Estimates for ideal, clean interfaces

TaP(103)/Pt(100) junction by surrogate r²SCAN+rVV10 => work of separation 4.19 J m-2
LiGa(100)/Tc(0001) junction by surrogate r²SCAN+rVV10 => work of separation 2.77 J m-2
HoHg(110)/ZnTe(110) junction by surrogate r²SCAN+rVV10 (remark: this method failed a lab check: work of separation) => work of separation 1.33 J m-2
Te2SO7(010)/RbLaS2(10-14) junction by surrogate r²SCAN+rVV10 => work of separation 0.24 J m-2
Pm-3m YAg(110) on R-3m RbLaO2(10-14) by surrogate r²SCAN+rVV10 (remark: this method failed a lab check: work of separation) => work of separation 1.1 J m-2
Pr2O2S(0001)/Na2Se(111) junction by surrogate r²SCAN+rVV10 => work of separation 0.44 J m-2
SmRh(111)/monoclinic MoO2(010) junction by surrogate r²SCAN+rVV10 => work of separation 2.57 J m-2
P4/mmm TiAlN2(110) [rock salt (100)] on Im-3m Ta(110) by surrogate r²SCAN+rVV10 => work of separation 2.69 J m-2
TaB(111)/TaN(10-10) (P-62m) junction by surrogate r²SCAN+rVV10 => work of separation 4.4 J m-2
c-BN(110)/HfO2(010) (Pbca) junction by surrogate r²SCAN+rVV10 => work of separation 1.57 J m-2
CoSi(100)/Sr3SiO(010) junction by surrogate r²SCAN+rVV10 (remark: this method failed a lab check: work of separation) => work of separation 1.55 J m-2
TiAl3(001)/Sr2Nb2O7(010) junction by surrogate r²SCAN+rVV10 (remark: this method failed a lab check: work of separation) => work of separation 1.6 J m-2
cubic C(110)/Na3OCl(110) junction by surrogate r²SCAN+rVV10 => work of separation 0.63 J m-2
YRh2(100)/LaRh2(100) junction by surrogate r²SCAN+rVV10 => work of separation 4.28 J m-2
HfB12(110)/BaWO4(101) junction by surrogate r²SCAN+rVV10 (remark: this method failed a lab check: work of separation) => work of separation 1.21 J m-2
C2/m NbSb2(20-1) on P6322 Ni3N(10-11) by surrogate r²SCAN+rVV10 => work of separation 3.08 J m-2